Machine-learning estimates, not calculations

Q: What does estimated r2SCAN+rVV10 give for a film of Fm-3m KCl(100) on P4/nmm CaHBr(001)?
A: The interface separation energy is 0.14 J m-2.

Q: What does estimated r2SCAN+rVV10 give for a film of I4/mcm Mo$_2$B(001) on P2$_1$3 PdGa(100)?
A: The interface separation energy is 3.65 J m-2.

Q: What does estimated r2SCAN+rVV10 give for a film of Pm-3m TiRu(111) on Cmc2$_1$ MoP$_2$(111)?
A: The interface separation energy is 4.2 J m-2.

Q: What does estimated r2SCAN+rVV10 give for a film of Fm-3m Co$_2$FeAl(111) on Pm-3m TbZn(110)?
A: The interface separation energy is 3.72 J m-2.

Q: What does estimated r2SCAN+rVV10 give for a film of Fm-3m YH$_2$(111) on Pnnm PtO$_2$(100) (remark: this method failed a lab check: work of separation)?
A: The interface separation energy is 4.81 J m-2.

Task: estimate the estimated r2SCAN+rVV10 result for a film of R-3 MgTiO$_3$(01-12) on Pnnm FeP$_2$(010).
Answer: interface separation energy 1.3 J m-2

Q: What does estimated r2SCAN+rVV10 give for Fd-3m LuIr2(110) on Fm-3m Cu(111)?
A: The interface separation energy is 3.62 J m-2.

Task: estimate the estimated r2SCAN+rVV10 result for a film of Pm-3m YPd$_3$(110) on I4mm BaSrTi$_2$O$_6$(100) [perovskite (110)] (remark: this method failed a lab check: work of separation).
Answer: interface separation energy 2.01 J m-2

Task: estimate the estimated r2SCAN+rVV10 result for a film of Pm-3m YPd$_3$(111) on P6$_3$/mmc Zr$_3$Al$_3$C$_5$(0001).
Answer: interface separation energy 3.17 J m-2

Task: estimate the estimated r2SCAN+rVV10 result for Pt3Sn(111) on TiSi2(111) (C49 structure) (remark: this method has passed no lab check, and failed one on pairs that react).
Answer: work of interfacial separation per unit area 3 J m-2

Task: estimate the estimated r2SCAN+rVV10 result for a film of C2/m CoGe(100) on C2/m TaTe$_2$(20-1).
Answer: interface separation energy 0.92 J m-2

Task: estimate the estimated r2SCAN+rVV10 result for a film of I4$_1$md NbP(101) on Pm-3n Cr$_3$Si(100).
Answer: interface separation energy 3.78 J m-2

Q: What does estimated r2SCAN+rVV10 give for Mg(0001) on top of rock salt-structured TaN(110) (remark: this method has passed no lab check, and failed one on pairs that react)?
A: The work of interfacial separation per unit area is 2.49 J m-2.

Task: estimate the estimated r2SCAN+rVV10 result for Y(0001) on top of TaC(110) (remark: this method has passed no lab check, and failed one on pairs that react).
Answer: work of interfacial separation per unit area 4.65 J m-2

Task: estimate the estimated r2SCAN+rVV10 result for Pm-3m SrMg(111) on P-6m2 WC(10-11).
Answer: interface separation energy 2.26 J m-2

Task: estimate the estimated r2SCAN+rVV10 result for a film of I4/mmm Gd$_2$BiO$_2$(001) on Fd-3m YPt$_2$(100).
Answer: interface separation energy 2.93 J m-2

Task: estimate the estimated r2SCAN+rVV10 result for Zr(0001) on TaN-ended TaN(11−21) (ε-TaN structure) (remark: this method has passed no lab check, and failed one on pairs that react).
Answer: work of interfacial separation per unit area 4.19 J m-2

Q: What does estimated r2SCAN+rVV10 give for Pmc21 ScAlN2(100) [wurtzite (11-20)] on R-3m RbLuO2(0001)?
A: The interface separation energy is 0.62 J m-2.

Task: estimate the estimated r2SCAN+rVV10 result for a film of P6/mmm YSi$_2$(10-10) on I4$_1$md NbP(103).
Answer: interface separation energy 1.84 J m-2

Task: estimate the estimated r2SCAN+rVV10 result for P3121 GeO2(10-10) on Pna21 CdP2(110).
Answer: interface separation energy 1.46 J m-2

Q: What does estimated r2SCAN+rVV10 give for Pm-3m FeCo(110) on Cmcm YSi(111)?
A: The interface separation energy is 2.99 J m-2.

Task: estimate the estimated r2SCAN+rVV10 result for CuAu(101) on top of Mo$_5$Si$_3$(101) (remark: this method has passed no lab check, and failed one on pairs that react).
Answer: work of interfacial separation per unit area 3.07 J m-2

Task: estimate the estimated r2SCAN+rVV10 result for a film of Cmce LaOS(110) on Pmn2$_1$ AgCu$_2$PS$_4$(010).
Answer: interface separation energy 0.74 J m-2

Q: What does estimated r2SCAN+rVV10 give for CuZn(110) on top of C54-structured TiSi$_2$(001) (remark: this method has passed no lab check, and failed one on pairs that react)?
A: The work of interfacial separation per unit area is 2.76 J m-2.